Surrogate-model predictions

Crystal	Symmetry	System	Method	Result
monoclinic InGaZnO4	P2/m	W-As pair (W_In–As_O), modeled as an ordered alloy	surrogate HSE06	binding energy (positive if they attract) (As_O(+5) + W_In(+3) → As_O–W_In(+8)) -2.86 eV
wurtzite ZnO	P63mc	Mn on Zn's site next to N on O's site	ML-HSE06	binding energy (positive if they attract) (Mn_Zn(0) + N_O(-1) → Mn_Zn–N_O(-1)) 0.16 eV
orthorhombic HfO2	Pca21	F-Mn pair (F_i–Mn_Hf)	ML-predicted HSE06	binding energy (positive if they attract) (Mn_Hf(0) + F_i(0) → Mn_Hf–F_i(0)) 0.7 eV
β-Ga2O3	C2/m	Li-Se pair (Li_i–Se_O)	ML-estimated HSE06	binding energy (positive if they attract) (Se_O(+2) + Li_i(+1) → Se_O–Li_i(+3)) -0.45 eV
tetragonal ZrSiO4	I41/amd	Mg-B pair (Mg_Si–B_Si)	estimated HSE06	binding energy (positive if they attract) (between neutral defects) 1.3 eV
diamond cubic Si	-	B-As pair (B_Si–As_Si)	estimated HSE06	binding energy (positive if they attract) (between neutral defects) 1.51 eV
ZB GaAs	-	Fe-Ga pair (Fe_i–Ga_As)	ML-estimated HSE06	binding energy (positive if they attract) (Ga_As(-1) + Fe_i(+1) → Ga_As–Fe_i(0)) 1 eV
α-BeO	-	vacancy-Ga pair (Vac_O–Ga_O)	surrogate HSE06	binding energy (positive if they attract) (Ga_O(+3) + v_O(+2) → Ga_O–v_O(+5)) -1.74 eV
m-ZrO2	-	vacancy-Y pair (Vac_Zr–Y_Zr)	estimated HSE06	binding energy (positive if they attract) (between neutral defects) 0.03 eV